Learned estimates of DFT results for materials that may not exist.

ML-DFT (r2SCAN) gives NbMo14Fe (P4/mmm) an rms band velocity at the Fermi level of 5.62 ×10⁵ m/s.

ML-DFT (r2SCAN) predicts that Lu3Si8B4Ir12 (P42/n) has a ratio of bulk modulus to shear modulus of 2.54.

ML-DFT (r2SCAN) predicts that Sc2Ni3Zn (P63/mmc) has a bulk modulus (K) of 136 GPa.

ML-DFT (r2SCAN) predicts that Li5U12Al9GeRh (I4mm) has a crystal binding energy relative to isolated atoms of 4.30 eV atom⁻¹.

ML-r2SCAN+rVV10 predicts that NbCrTe2S2 (P21/c) has a specific heat at constant volume at 298 K of 0.299 J g⁻¹ K⁻¹.

ML-r2SCAN shifted to the HSE06 gap predicts that LiH3F4 (R-3c) has an index of refraction at 589 nm for light polarized perpendicular to the c-axis of 1.36.

ML-DFT (r2SCAN) predicts that Mg3SiIr6Pd6 (Cmmm) has a lowest plasmon energy of 18.7 eV.

ML-r2SCAN+U predicts that Cu2Mn2O7 (Cmcm) has a spacing of the two lowest conduction bands in the spin channel of the CBM of 0.03 eV.

ML-r2SCAN+rVV10 gives Pt (111) on a MoB2 (10−14) (rhombohedral MoB2 structure) substrate (remark: this method failed a lab check) a wetting angle θ of 12 degrees.

ML-hybrid DFT (HSE06) predicts that Mg3Si4O10F2 (P-1) has an estimated lowest direct bandgap of 7.19 eV.

ML-r2SCAN shifted to the HSE06 gap + spin-orbit coupling gives Sc5Nb2AlGa2O17 (P-1) a birefringence Δn at 589 nm of 0.079.

ML-GW (G₀W₀@r2SCAN) predicts that SrZn2BeO4 (I-42m) has an estimated Eg^dir (with SOC) of 4.52 eV.

ML-DFT (r2SCAN) predicts that Ca4Pr8Zn9Sn3 (R3m) has an ε2^inter(0.75 eV) of 42.5.

ML-DFT (r2SCAN) predicts that Ba3MgAu4 (Cmcm) has a real permittivity ε′ at 633 nm of -5.5.

ML-DFT (r2SCAN) gives RhSi2O(PO4)3 (P321) an A^U of 0.66.

ML-DFT (r2SCAN) gives Ni2TaS4 (Imma) a magnetic transition temperature from mean-field theory (MFT) of 204 K.